Output of a DFT surrogate for known or invented materials (not first-principles results).

| Crystal | Space group | Functional | Result |
|---|---|---|---|
| Pt2CoSc4 | R-3m | ML-r²SCAN | ε2^inter(1.25 eV) 27.1 |
| Cu9SbSe2S12 | I-42m | ML-r²SCAN | largest phonon DOS gap 40 cm^-1 |
| AlGa7TeSe8S | Pc | ML-r²SCAN+rVV10 | energy spacing of the two uppermost valence bands 0.010 eV |
| C3H7NF2S | P212121 | ML-r²SCAN | r2SCAN-calculated gap in the absence of spin-orbit effects 5.03 eV |